{"formula": "Ir₂PdGe₂", "sg": "P4/mmm, tetragonal", "xc": "ML-r2SCAN meta-GGA", "longitudinal speed of sound [km/s]": 4.57}